A fitted model's guesses

compound  space group  case  theory  remark  result
(0 1 0) LiAg7Au5 surface  Ibam  -  ML-r2SCAN  -  workfunction 4.47 eV
NbO(AsO4)  P41212  (2 0 1) facet  ML-r2SCAN  -  specific surface energy 0.96 J/m2
orthorhombic SrCaGe(001)/cubic PoO2(111) interface  -  -  ML-r2SCAN+rVV10  this method failed a lab check  interfacial work of separation 2.04 J/m2
amorphous Sb45Ge22S33  -  -  ML-r2SCAN  a learned potential made the glass  DC dielectric constant 27.4